Estimates for ideal, clean interfaces

1. Pnma GeSe(100) on I-42d CuInTe2(001): ML-estimated r²SCAN+rVV10 work of separation 0.27 J m-2